# Approximate values from a learned model for materials that may not exist (not calculations)

## CaAs2O6 (space group P-31m), F on O's site
ML-r²SCAN with HSE06 band edges results
remark: further charges may be stable
(0/+) defect level above the top of the valence band: 4.42 eV

## Hf2Mg3Zn13Ga4 (space group P4mm), (001) surface
ML-r2SCAN results
surface formation energy: 0.86 J/m2

## Cd₁₀O₂₅Ta₆ (space group No. 174)
ML-r2SCAN results
effective mass of electrons: 0.45 m_e

## Rh7PdZn6Te (space group P3m1)
ML-r2SCAN results
estimated band gap: 0.00 eV

## AgInMg₂S₄ (space group No. 121)
ML-r²SCAN+rVV10 results
formation energy per atom: -1.10 eV per atom

## KTh2Sb3 (space group P-3m1), O on Sb's site, in the growth that favours it most
ML-r²SCAN with HSE06 band edges results
remark: further charges may be stable
midgap formation energy: 1.23 eV

## HfNi3Al2 (space group P4/mmm)
ML-r2SCAN results
ħω_p: 5.48 eV

## TlInF4 (space group Pbcm), (201) surface, from the bulk band edges
ML-r2SCAN results
ionization potential (IP): 7.16 eV

## glassy 73.9Nb₂O₅-15.7CaO-10.4SiO₂ (mol%)
ML-r²SCAN+rVV10 results
remark: a learned potential made the glass
Young's modulus: 65 GPa

## a-Ta₀.₇Ga₀.₃O₂.₂ in contact with Si
ML-r²SCAN with hybrid band edges results
remark: a learned potential made the glass; this method failed a lab check
conduction band lineup (Ta₀.₇Ga₀.₃O₂.₂ measured from Si): 0.75 eV

## face-centered cubic Au(110)/orthorhombic Y₃Ge₄(001)
ML-r²SCAN+rVV10 results
remark: this method failed a lab check
interface separation energy: 2.73 J/m2

## Br₆KPb₂Tl (011̄5) (space group No. 146)
an ML model of the study of adsorption in HSE06 (starting from r²SCAN+rVV10's structures) results
E_ads of CO (HSE06): -0.03 eV

## TaNb14Rh (space group P4/mmm)
ML-r2SCAN results
rigidity modulus: 41.7 GPa

## K2U3Te4O18 (space group P-1)
ML-r2SCAN results
compression modulus: 35.2 GPa

## glassy Ge₁₂Se₈₆Te₂
ML-r2SCAN results
remark: a learned potential made the glass
dielectric constant κ (static): 8.4

## β-(Al₀.₇₅In₀.₂₅)₂O₃/β-AlIn₀.₂₅Ga₀.₇₅O₃ heterojunction, coherently strained to (2̄01)-oriented β-AlGaO₃
an ML model of a dielectric-dependent hybrid + SOC results
remark: this method failed a lab check
valence band lineup (β-Al₁.₅In₀.₅O₃ measured from β-AlIn₀.₂₅Ga₀.₇₅O₃): 0.03 eV

## double-layer HgTiSe₃
ML-r²SCAN+rVV10 results
remark: this method failed a lab check
separation work: 0.330 J/m2

## AlBa₄CCr₄Si₇W₇ (space group No. 160)
ML-HSE06 results
estimated band gap: 0.00 eV

## Co₄ReRu (space group No. 216)
ML-r2SCAN results
rigidity modulus: 122 GPa

## CsH₃Sn (space group No. 221)
ML-r²SCAN+rVV10 results
rigidity modulus: 15.1 GPa

## Pd₄Rh₂Sr (211) (space group No. 136)
ML-r2SCAN results
work function φ: 4.09 eV

## Ge₄Se₃Tc₃ (111) (space group No. 229)
ML-r²SCAN+rVV10 results
surface formation energy: 1.30 J/m2

## Al2GeO4Cl2 (space group Pnma), Al on Ge's site, in the growth that favours it most
ML-r²SCAN with HSE06 band edges results
remark: further charges may be stable
midgap formation energy: 0.24 eV

## melt-quenched amorphous Co₅₆Al₂₇Si₁₇
ML-r2SCAN results
remark: a learned potential made the glass
formation energy E_f: -0.23 eV per atom